ML-r2SCAN gives CuMg₂Pd(103) surface in P4/mmm an E_surf of 1.21 J/m^2.
ML-r2SCAN+rVV10 predicts that melt-quenched amorphous Ge₃₀Te₆₄Se₆ (remark: a learned potential made the glass) has a ΔE_form of 0.05 eV atom⁻¹.
ML-r2SCAN+rVV10 gives melt-quenched amorphous Ge₄₅As₂₁Se₇S₂₇ (remark: a learned potential made the glass) a Young's modulus of 40.2 GPa.
ML-r2SCAN+rVV10 predicts that Au₃La₂PdSb₄ in P-4m2 has a Drude plasma energy ħΩ_p of 3.76 eV.
ML-r2SCAN with HSE06 band edges gives a Pd₃B/AlGaN₂ (000-1) Schottky contact (remark: this method failed a lab check) an electron Schottky barrier of 1.99 eV.
ML-r2SCAN with HSE06 band edges gives Ta3Sb on ZnO(000-1) (remark: this method failed a lab check) an electron Schottky barrier of 0.20 eV.
ML-r2SCAN gives melt-quenched amorphous Sr₀.₃₉Si₀.₃₆La₀.₂₅O₁.₀₂₆N₀.₃₀₆ (remark: a learned potential made the glass) an energy of formation per atom of -2.80 eV atom⁻¹.
ML-r2SCAN gives CsBe2InF8 in C2/m an electron effective mass m* of 0.83 m₀.
ML-HSE06 + spin-orbit coupling gives an InP₀.₆₂₅As₀.₃₇₅/Ga₀.₈₇₅Al₀.₁₂₅Sb heterostructure, pseudomorphic on GaSb(110) (remark: this method failed a lab check) a valence band offset ΔE_v (positive if lower in the second layer) of -0.70 eV.
ML-r2SCAN+rVV10 gives ordered Zn₀.₂₅Cd₀.₇₅Te in P1 a modulus of rigidity of 15.9 GPa.
ML-r2SCAN gives FMgO₂Y in R3m (remark: without LO-TO splitting) an ω_max(Γ) of 603 cm^-1.
ML-r2SCAN predicts that FeGeY in Pnma (remark: without LO-TO splitting) has an ω_max(Γ) of 237 cm^-1.
an ML model of a learned potential predicts that melt-quenched amorphous 51TiO₂-44.8SiO₂-4.2Y₂O₃ (mol%) has a volumetric mass density of 3.29 g/cm3.
ML-HSE06 + spin-orbit coupling gives a MgS/In₀.₀₆₂₅Al₀.₃₇₅Ga₀.₅₆₂₅As heterostructure, pseudomorphic on CdS(001) (remark: this method failed a lab check) a valence band offset ΔE_v (positive if lower in the second layer) of -2.16 eV.
ML-r2SCAN predicts that GaHfLuO₅ in Pnma (at T = 300 K) has a phonon thermal conductivity of the isotopically pure crystal of 6.1 W/(m K).
ML-r2SCAN gives Pd₂Sc₃Y₄ in C2/m a Drude plasma energy ħΩ_p of 1.85 eV.
ML-r2SCAN+rVV10 gives H₃InO₈Pd₃ in R-3m a bulk modulus of 107 GPa.
ML-r2SCAN+rVV10 with HSE06 band edges predicts that CdZnTe₂ (100) [zincblende (110)] with a PbCl₂ (100) overlayer has a valence band offset ΔE_v (positive if lower in the substrate) of -2.49 eV.
ML-r2SCAN with HSE06's shift predicts that melt-quenched amorphous P₄Te₄₉Se₄₇ (remark: a learned potential made the glass; this method failed a lab check) has a predicted optical band gap E_g from the Tauc plot of 0.73 eV.
ML-r2SCAN predicts that CaPSc in I4/mmm has a modulus of rigidity of 45.0 GPa.
ML-r2SCAN gives Al₂Hf₁₀Mn₃Si₂₀ in P4/nmm a predicted band gap of 0.00 eV.
ML-r2SCAN+rVV10 with HSE06 band edges predicts that K_Ba in AuBaLaS₂Se in Cmcm (remark: further charges may be stable) has an acceptor level (0/−1) above E_v of 0.08 eV.
an ML model of a dielectric-dependent hybrid + spin-orbit coupling gives an Ag₀.₅K₀.₅NbO₃/CaSn₀.₇₅Hf₀.₂₅O₃ heterostructure, pseudomorphic on SrTiO₃(001) (remark: this method failed a lab check) a valence band offset ΔE_v (positive if lower in the second layer) of 1.18 eV.
ML-r2SCAN+rVV10 gives CaHfSb in P4/nmm a bulk modulus of 66 GPa.